ML-r2SCAN predicts that a-As40Sb17Se43 (remark: a learned potential made the glass) has an εs of 17.

ML-r2SCAN gives tetragonal MgSn4 (P4/mmm) an estimated band-gap energy of 0.0 eV.

ML-r2SCAN gives a-SiO2/(La,Al)Ox/a-HfO2 (La:Al = 75:25 in the interlayer) (remark: a learned potential made the glass; this method failed a lab check; the HfO2 is largely crystalline) a threshold voltage shift of -0.51 V.

ML-r2SCAN+rVV10 gives the (201) surface of La3N2 (C2/m) a work function Φ of 2.7 eV.

ML-r2SCANh gives GaRhO3 (Cmc21) a static relative permittivity of 10.

ML-r2SCAN gives the (0001) facet of hexagonal Cu3TaO4 (P-62m) an E_vac − E_VBM of 5.0 eV.

ML-r2SCAN predicts that monoclinic CsCN5 (P2_1/c) has a high-frequency dielectric constant ε∞ of 2.7.

ML-r2SCAN+rVV10 predicts that a-Al0.64Si0.3Y0.06O1.65 (remark: a learned potential made the glass) has a density of 3.0 g/cm³.

an ML model of the study of adsorption in HSE06+D4 (starting from r2SCAN's structures) gives the (101) surface of SrPd5 (I4/m) an E_ads(H) from HSE06+D4 of -0.9 eV.

ML-r2SCAN predicts that a-Ge33In49Sb18 (remark: a learned potential made the glass) has an εs of 29.

ML-r2SCAN predicts that hexagonal AgBeRh (P6_3/mmc) has a formation energy per atom of -0.2 eV atom⁻¹.

an ML model of the study of adsorption in HSE06 (starting from r2SCAN's structures) predicts that the (10-1) facet of monoclinic ZnCo4O8 (C2/m) has a HSE06-calculated hydrogen adsorption energy ΔE_H of -1.7 eV.

ML-r2SCAN predicts that hexagonal WN (P6_3/mmc) has an electron-phonon resistivity at 300 K of 18 μΩ cm.

ML-r2SCAN+rVV10 predicts that the (001) facet of monoclinic Rh4GaSnAs2 (Pm) has a surface energy of 1.6 J/m2.

ML-r2SCAN predicts that triclinic Ba3Ga5As8P (P1) has a high-frequency dielectric constant ε∞ of 11.

ML-r2SCAN+rVV10 gives a bilayer of TaTe2 (remark: this method failed a lab check) a separation work of 0.41 J/m2.

ML-r2SCAN predicts that a neutral Rh monovacancy in trigonal LaYRh2Ga2 (P-3m1) (in the rhodium-rich limit) has a formation energy E_f of 1.7 eV.

ML-r2SCAN gives monoclinic TcPdSe2F6 (C2/c) an electron band mass of 3 m0.

ML-r2SCAN with HSE06 band edges predicts that a B self-interstitial in tetragonal AgBO2 (I-42d) (remark: further charges may be stable) has a donor level (0/+1) above Ev of 2.4 eV.

ML-r2SCAN predicts that the (01-15) facet of rhombohedral BaMg4In2 (R-3m) has a work function Φ of 3.4 eV.

ML-r2SCAN+rVV10 gives a-C0.52H0.35Si0.13 (2.325 g/cm3) (remark: a learned potential made the glass) a Young's modulus (Y) of 191 GPa.

ML-r2SCAN predicts that rhombohedral MgGaSbTe (R3m) has a high-frequency dielectric constant ε∞ (r2SCAN) of 9.

ML-r2SCAN predicts that the (110) surface of Co3NiS4 (P42/m) has a surface energy of 0.6 J/m2.

ML-HSE06 gives ScGaS3 (Pnma) an estimated band-gap energy of 3.1 eV.

ML-r2SCAN+rVV10 gives a-Nb0.55Ti0.45O2.275 (remark: a learned potential made the glass) a formation energy per atom (E_form) of -3.0 eV atom⁻¹.

ML-r2SCAN with HSE06 band edges predicts that the interface between YNi and 4H-SiC(000-1) (remark: this method failed a lab check) has a ΦBn of 1.8 eV.

ML-HSE06 predicts that monoclinic LaPt3Ge9 (C2/m) has an estimated band-gap energy of 0.0 eV.

ML-r2SCAN predicts that a dilute Nb solute in Ag has a solution energy referenced to the solute's elemental chemical potential of 1.8 eV.

ML-HSE06 predicts that SbB7O12 (P1) has an estimated band-gap energy of 6.2 eV.

ML-r2SCAN with HSE06 band edges predicts that the interface between HfPd3 and ZnO(0001) (remark: this method failed a lab check) has a ΦBn of -0.5 eV.

an ML model of the study of adsorption in HSE06+D4 (starting from r2SCAN's structures) predicts that the (112) surface of Zr3Pd3Ga8 (Immm) has a CO adsorption energy (HSE06+D4) of -1.6 eV.

ML-r2SCAN+rVV10 with HSE06 band edges predicts that monoclinic HfZrO4(001) [ferroelectric hafnia (100)] grown on orthorhombic Ta3I7(001) has a valence band offset of HfZrO4 with respect to Ta3I7 of -2.5 eV.